ML estimates (not calculations).

According to ML-r²SCAN+rVV10, Sr4SbAsO (I4mm) has a width of the largest phonon bandgap of 37 cm⁻¹.
According to ML-DFT-r2SCAN, TaMgPt2 (Pmmn) has a Pugh ratio (K/G) of 2.6.
At the ML-r²SCAN and r²SCAN+rVV10 level, NaGa2(OH)6Cl (C2/c) shows a refractive index of 1.59.
According to ML-r²SCAN+U shifted to the HSE06 gap, SrFeTaO6 (P312) has a n(589 nm) of 2.4.
According to ML-DFT-r2SCAN, BiBGeO5 (C2/c) has a max. polar LO freq. of 1027 cm⁻¹.
At the ML-DFT-r2SCAN level, La2Cu2In (C2/c) shows a single-crystal elastic constant C11 of 90 GPa.
According to ML-r²SCAN shifted to the HSE06 gap, Al4Cd6PoTeSe13 (R3) has a direct absorption coefficient at 589 nm of 0 per μm.
According to ML-DFT-r2SCAN, Sc2Ru3Sn (P-3m1) has a dip reflectivity R_dip of 39 %.
According to ML-r²SCAN+rVV10 shifted to the HSE06 gap, CsBe2SbCl8 (R-3) has a direct absorption edge (α = 1 μm⁻¹) of 4.3 eV.
At the ML-DFT-PBEsol level, HfMg7In2Ga4Ir6 (I-4) shows a theoretical density of 10 g/cc.
According to ML-r²SCAN+rVV10, the (100) facet of Sc3SbS6 (P2_1/m) (from the bulk band edges) has an electron affinity of 3.9 eV.
At the ML-DFT-r2SCAN level, CoSc2VN4 (Pmc21) shows a single-crystal elastic constant C66 of 123 GPa.
At the ML-r²SCAN+rVV10 level, Ba2PCl(0001) covered by CoSi(110) shows a shortest film–substrate distance of 2.2 angstrom.
According to ML-DFT-r2SCAN, CrCo3Ag4Ge4 (P-3m1) has an energy change from FM to the most stable non-FM ordering of -13 meV per magnetic atom.
According to ML-r²SCAN with spin–orbit coupling, Ca3In2O5F2 (I4/mmm) has a spin splitting of the conduction band of 0 meV.
According to ML-r²SCAN+rVV10, Mg2Sn2Sb3P (C2) has a vibrational free energy at 200 K of 1 meV per atom.